# ML estimates for real and hypothetical materials (not first-principles results)

Calculations on a Ta₂N(0001)/TiO₂(100) (P4₂/mnm) stack with ML-r²SCAN+rVV10 with HSE06 band edges (remark: this method failed a lab check) yield an electron barrier of 0.48 eV. Calculations on BiScBa₃S₆ [R3m] with ML-DFT (r2SCAN) yield a mean electron effective mass of 1.17 electron masses. Calculations on Pb₂Ca₃O₇ [Cmc2₁] with ML-DFT (r2SCAN) yield a static dielectric constant of 17.9. Calculations on Ga₅ZnTb₆ [Cmmm] with ML-DFT (r2SCAN) yield a shear modulus of 36.9 GPa.